Machine-learning estimates, not calculations

{"compound": "Pm-3m SrHg(110)/Fd-3m MgAl2O4(100) interface", "method": "ML-estimated r2SCAN+rVV10", "remark": "this method failed a lab check: work of separation", "work of separation [J/m^2]": 1.77}
{"compound": "Pm-3m ErMg(110)/Cmmm Ta5B6(010) interface", "method": "ML-estimated r2SCAN+rVV10", "work of separation [J/m^2]": 3.75}
{"compound": "R-3m MoB2(10-14)/Pnma TcP3(100) interface", "method": "ML-estimated r2SCAN+rVV10", "remark": "this method failed a lab check: work of separation", "work of separation [J/m^2]": 2.44}
{"compound": "Fm-3m Co(100)/Pnma ZrGe(010) interface", "method": "ML-estimated r2SCAN+rVV10", "work of separation [J/m^2]": 3.57}
{"compound": "R3m NiS(11-20)/P-421c Pd4Se(100) interface", "method": "ML-estimated r2SCAN+rVV10", "work of separation [J/m^2]": 2.18}
{"compound": "Ti(0001) bonded to Mo5Si3(101)", "method": "ML-estimated r2SCAN+rVV10", "remark": "this method has passed no lab check, and failed one on pairs that react", "work of separation [J/m^2]": 4.87}
{"compound": "P63/mmc Ru(0001)/Fm-3m PbS(100) interface", "method": "ML-estimated r2SCAN+rVV10", "remark": "this method failed a lab check: work of separation", "work of separation [J/m^2]": 2.07}
{"compound": "I4/mmm Y2BiO2(101)/I4/m Hf5Te4(100) interface", "method": "ML-estimated r2SCAN+rVV10", "work of separation [J/m^2]": 1.17}
{"compound": "CoAl(110) bonded to YAlO3(100)", "method": "ML-estimated r2SCAN+rVV10", "remark": "this method failed a lab check: a work of adhesion's change between two substrates", "work of separation [J/m^2]": 1.5}
{"compound": "Fm-3m Au(111)/Fddd Sc2Se3(001) interface", "method": "ML-estimated r2SCAN+rVV10", "remark": "this method failed a lab check: work of separation", "work of separation [J/m^2]": 0.95}
{"compound": "Fm-3m K2PtCl6(111)/P-3m1 MgAl2C2(0001) interface", "method": "ML-estimated r2SCAN+rVV10", "work of separation [J/m^2]": 0.93}
{"compound": "I4/m Zr5Te4(100) on I-42d ZnSiAs2(110)", "method": "ML-estimated r2SCAN+rVV10", "remark": "this method failed a lab check: work of separation", "work of separation [J/m^2]": 0.93}
{"compound": "Fd-3m SrPd2(110) on Fd-3m Si(110)", "method": "ML-estimated r2SCAN+rVV10", "remark": "this method failed a lab check: work of separation", "work of separation [J/m^2]": 3}
{"compound": "P42/mnm ZnF2(100) on I4/mmm Cs2HgO2(110)", "method": "ML-estimated r2SCAN+rVV10", "work of separation [J/m^2]": 0.47}
{"compound": "Pm-3m ZrRh3(110) on Fd-3m TiW(110) [bcc (110)]", "method": "ML-estimated r2SCAN+rVV10", "work of separation [J/m^2]": 5.33}
{"compound": "Pm-3m LaB6(111)/Cmcm CsCuO(010) interface", "method": "ML-estimated r2SCAN+rVV10", "remark": "this method failed a lab check: work of separation", "work of separation [J/m^2]": 0.98}